These calculated values have been blurred a little, so none is exact

| Compound | Symmetry | Case | Functional | Remark | Result |
|---|---|---|---|---|---|
| Hf0.5Zr0.5O2 in hafnia's polar orthorhombic form, with Hf and Zr in alternate (001) planes | - | nearest-neighbour configuration of the O vacancy and C substituting for O | approximate HSE06 | - | transition level below conduction band (0/-2) 1.29 eV |
| SiC | F-43m | interstitial Mo atom in the +1 charge state, 3C, unpaired electrons: 1 | approximate HSE06 | - | migration energy (in all three dimensions) 2.21 eV |
| zinc-blende GaP | - | single H interstitial and a vacancy left by a missing Ga atom on neighbouring sites | approximate HSE06 | v_Ga can rearrange into a lower defect | binding energy at E_F = the conduction band's bottom 1.15 eV |
| m-ZrO2 | - | Cl_O-Hf_Zr pair | approximate HSE06 | - | pair binding energy at total charge -1 -0.32 eV |
| cubic ZnSe | - | single Zn vacancy immediately neighbouring Al at a site normally held by Zn | approximate HSE06 | - | binding energy (positive if they attract) (Al_Zn(+1) + v_Zn(-2) → Al_Zn–v_Zn(-1)) 0.85 eV |
| cubic Y2O3 | Ia-3 | one Al atom in place of a host Y atom and the V_Y defect side by side | approximate HSE06 | the host may rearrange around Al_Y–v_Y(0) | binding energy (attraction positive) for Al_Y(0) + v_Y(0) → Al_Y–v_Y(0) 1.96 eV |
| cubic BAs | - | complex of an As_B substitution and arsenic substituting for boron | approximate HSE06 | - | complex binding energy with E_F at mid-gap -0.37 eV |
| A-La2O3 | - | strontium at a lanthanum site | approximate HSE06 | the host may rearrange around Sr_La(+1) | position of the +1/0 level above the VBM 0.36 eV |